Predictions of a model fitted to DFT for known or invented materials

We ran ML-r2SCAN meta-GGA on Pr11In6Ge4 (I4/mmm) and found that its V/N is 28.8 Å3/atom.